# Properties predicted by machine learning for real and hypothetical materials (not simulated directly)

[ML-r²SCAN+rVV10 with HSE06 band edges] film of TiAl3 (001) on Ba2TiO4 (10-1) (remark: this method failed a lab check): hole barrier = 4.29 eV
[ML-r2SCAN] TaFe4Be2P in I4/mcm: largest atomic moment = 2.18 μB
[ML-r²SCAN and r²SCAN+rVV10] ZnGa2Te3Po in P1: reflectance below the gap = 0.275
[ML-r²SCAN+rVV10 shifted to the HSE06 gap] H18C25N3O5F in P63/m: direct absorption at 589 nm = 0.0 per μm
[ML-r2SCAN] Ba4Li6Po3B2S16 in F-43m: largest shear thickness coupling k2 = 2.7 %
[ML-r2SCAN] Pr2HfO5 in Pnma, at 300 K: heat capacity weighted anharmonic linewidth percent of frequency = 2.56
[ML-r²SCAN+U and HSE06] CuCo2MoO6 in Pca21: largest longitudinal g = 35 mV m/N
[ML-r2SCAN] Ni3Al14Te24 in Cm: largest harvesting figure = 0.19 GPa
[ML-r2SCAN] Cr5Si10As8P12 in P21: refractive index = 4.01
[ML-r²SCAN+rVV10, against HSE06's band edges] Zr2O2SeS in P4mm, interstitial H: defect's deepest level, from the nearer band edge = 0.180 eV
[ML-r²SCAN+U] Mg6Cr2FeO11 in P42/mnm: bulk over shear modulus = 1.75
[ML-r2SCAN] ZnIrSi in Pnma: Poisson ratio = 0.325
[ML-r2SCAN] YScZrO5 in P21/c: widest phonon gap = 9 cm-1
[ML-r²SCAN+rVV10] Cs2LaCd2In3Sb6 in P3m1: sunlight absorbed by an opaque piece = 62.7 %
[ML-r2SCAN] Ag2MgO2 in P3m1: hole mass (in the ab plane) = 1.31 m_e
[ML-r²SCAN + SOC] C14H15Br2NS in P21: conduction spin splitting = 0.2 meV